Surrogate-model predictions

{"compound": "zinc-blende GaSb", "space_group": "F-43m", "system": "Li_Ga-V_Sb pair", "method": "estimated HSE06", "binding energy when E_F lies at mid-gap [eV]": 1.06}
{"compound": "monoclinic HfO2", "system": "interstitial N next to interstitial N", "method": "ML-predicted HSE06", "binding energy when E_F lies at the host's own trapped hole's level [eV]": -1.76}
{"compound": "wurtzite AlN", "space_group": "P63mc", "system": "nearest-neighbour configuration of La occupying one Al site and Cl occupying one N site", "method": "surrogate HSE06", "binding energy at E_F = the valence band's top [eV]": -0.18}
{"compound": "4H-SiC", "system": "P on C's site next to interstitial Co", "method": "ML-estimated HSE06", "remark": "shallow levels aren't counted", "location of ε(+3/+2) above the valence band edge [eV]": 0.04}
{"compound": "InGaZnO4", "space_group": "P2/m", "system": "nearest-neighbour pair of Cd on the In sublattice and the Hf_In substitutional defect, an ordered alloy", "method": "surrogate HSE06", "pair binding energy at total charge 0 [eV]": 0.48}
{"compound": "SiGe", "space_group": "F-43m", "system": "Ta migration by the interstitial mechanism, ordered zinc-blende, charge +4", "method": "ML-HSE06", "migration barrier [eV]": 2.02}
{"compound": "rutile TiO2", "system": "one H atom in an interstitial position directly beside the Cu interstitial", "method": "ML-estimated HSE06", "remark": "shallow levels aren't counted", "ε(+2/0) − E_V [eV]": 3.17}
{"compound": "β-Si3N4", "space_group": "P63/m", "system": "Cd-on-Si substitution paired with one Sc atom in place of a host Si atom at nearest-neighbour distance", "method": "ML-estimated HSE06", "complex binding energy, Cd_Si(-2) + Sc_Si(-1) → Cd_Si–Sc_Si(-3) [eV]": -1.19}
{"compound": "m-ZrO2", "system": "H atom at an interstitial site beside substitutional S on the O sublattice", "method": "surrogate HSE06", "remark": "shallow levels aren't counted", "E_C − ε(+5/+3) [eV]": 3.97}
{"compound": "InP", "space_group": "F-43m", "system": "migration of interstitial Pd, zinc-blende, charge +1", "method": "estimated HSE06", "diffusion barrier [eV]": 0.48}
{"compound": "zinc-blende GaAs", "system": "nearest-neighbor pair of zirconium substituting for gallium and substitutional gallium on the arsenic sublattice", "method": "surrogate HSE06", "remark": "shallow levels aren't counted", "transition level above valence band (+1/0) [eV]": 0.17}
{"compound": "B1 MgO", "system": "Al_Mg-Ti_Mg complex", "method": "surrogate HSE06", "binding energy of the +1 complex [eV]": 0.07}
{"compound": "α-quartz SiO2", "space_group": "P3221", "system": "K_i interstitial beside the O vacancy", "method": "ML-estimated HSE06", "binding energy (positive if they attract) (v_O(0) + K_i(0) → v_O–K_i(0)) [eV]": 1.57}
{"compound": "α-Al2O3", "system": "complex of a F_O substitution and a K_i interstitial", "method": "surrogate HSE06", "binding energy of the 0 complex [eV]": 1.41}
{"compound": "fluorite CaF2", "system": "Al_Ca-Cr_i pair", "method": "surrogate HSE06", "binding energy (positive if they attract) (between neutral defects) [eV]": 1.51}
{"compound": "silicon", "system": "interstitial Li adjacent to an interstitial Cr atom", "method": "estimated HSE06", "charge-conserving binding energy for Cr_i(0) + Li_i(+1) → Cr_i–Li_i(+1) [eV]": 0.34}
{"compound": "β-Ga2O3", "system": "Mo on Ga's site next to interstitial Ga", "method": "ML-HSE06", "remark": "shallow levels aren't counted", "+1/-1 charge-state transition energy above the VBM [eV]": 4.15}
{"compound": "HfZrO4", "space_group": "Pc", "system": "substitutional Sc on the Zr site adjacent to a vacancy left by a missing O atom, an ordered alloy", "method": "ML-HSE06", "binding energy associated with Sc_Zr(-1) + v_O(-2) → Sc_Zr–v_O(-3) [eV]": -0.29}
{"compound": "BeO", "space_group": "P63mc", "system": "Ta migration by the interstitial mechanism, wurtzite, charge +1", "method": "ML-predicted r2SCAN", "energy barrier for diffusion (excluding formation) [eV]": 1.71}
{"compound": "BN", "space_group": "F-43m", "system": "O at a N site next to Y in place of one B atom", "method": "ML-HSE06", "binding energy with pair and constituents neutral [eV]": 1.97}
{"compound": "germanium", "system": "manganese in place of one germanium atom beside an In_Ge substitution", "method": "surrogate HSE06", "energy gain upon In_Ge(-1) + Mn_Ge(0) → In_Ge–Mn_Ge(-1) [eV]": 0.24}
{"compound": "2H-WS2", "space_group": "P63/mmc", "system": "Br_S-Ga_W complex", "method": "surrogate HSE06", "remark": "shallow levels aren't counted", "0/-1 level, VBM-referenced [eV]": 0.08}
{"compound": "molybdenite (MoS2)", "space_group": "P63/mmc", "system": "complex of S at a Mo site and an extra, interstitial Mn atom", "method": "ML-predicted HSE06", "E_B (neutral) [eV]": 2.72}
{"compound": "wurtzite GaN", "system": "substitutional Ag on the Ga sublattice paired with substitutional Na on the Ga sublattice", "method": "estimated HSE06", "binding energy (positive if they attract) (Fermi level at mid-gap) [eV]": -0.33}